According to ML-r²SCAN, CaPt4Al6 in P-6m2 has a daylight transmission at 10 nm thickness of 31.9 %.
At the ML-r²SCAN level, La2YIn in P4/mmm shows an Im ε_inter at ħω = 0.75 eV of 47.7.